# ML estimates (not first-principles results)

Se6GeB2 [Immm]; ML-r2SCAN meta-GGA; E_f: -0.13 eV/atom
Cr1 Li1 Mg1 N40 Sc37 [No. 6]; ML-r2SCAN meta-GGA; E_f: -2.00 eV/atom
Al1 Rb1 Se2 [No. 70]; ML-r²SCAN+rVV10; E_f: -1.35 eV/atom
Fe16 Ir1 Pd31 [No. 42]; ML-r2SCAN meta-GGA; E_f: -0.14 eV/atom